The following values are all machine-learning estimates of the named functional's results, rather than calculations or measurements. Some random noise has been added.

The value we adopt for the ML-HSE06 hybrid DFT association energy (neutral pair from neutral constituents, energy released on pairing) of the Mg–Zr complex (Mg_Si–Zr_Si) in Si is 1.6 eV.
The ML-r2SCAN meta-GGA functional places the impurity-modified work of separation for the In(101)/HfSi(111) interface after the addition of 2.1 chlorine atoms per square nanometre (remark: not checked against measurements) at about 0.67 J/m2.
For the Ga3CV cluster in diamond cubic Si (Fd-3m) (remark: all defects neutral), the total binding energy expected from ML-HSE06 hybrid DFT is 4.25 eV.
Within ML-r2SCAN+rVV10, the work of separation (relaxed, with the impurity staying on whichever surface gives the lower energy) for a film of Pt(111) on RuO2(100) with 10.1 chromium atoms per square nanometre at the interface (remark: this method has passed no lab check, and failed one on pairs that react) comes to 3.0 J/m2.
For the Ni(001)/Y2SiO5(001) interface with boron at an areal density of 10.4 nm^-2 (remark: not checked against measurements), the work of adhesion (energy per area to part the interface into relaxed surfaces, leaving the impurity where the energy is lower) at the ML-r2SCAN meta-GGA level of theory is about 1.98 J/m2.
Evaluating the relaxed separation work for NiSi(011) covered first with an amount of carbon equivalent to 0.88 ML and then with Pb(001) (remark: not checked against measurements) with ML-r2SCAN meta-GGA gives about 0.6 J/m2.
The ML-r2SCAN meta-GGA interfacial dopant segregation energy for nitrogen on the Si sublattice at the plane of contact between TiNi3 and Si(111) (remark: an idealized interface) is about -2.9 eV.
Method: ML-HSE06 hybrid DFT; property: binding energy of the complex for neutral pair from neutral constituents (> 0 is attractive); structure: the Zn-Sc pair (Zn_Ga–Scᵢ) in CuAu-I ordered As₂GaIn (#115, an ordered alloy); value: about 1.48 eV.
The ML-HSE06 hybrid DFT number for the binding energy of the complex (positive = bound) for neutral defects of a vacancy of Si next to Zn on Si's site in α-quartz SiO2 (P3221) is about 2.9 eV.
Based on ML-HSE06 hybrid DFT, the binding energy of the complex (isolated defects minus complex) for neutral defects for the Cl-Sc pair (Cl(O)–Sc(i)) in corundum (Al2O3) is estimated at about -1.44 eV.
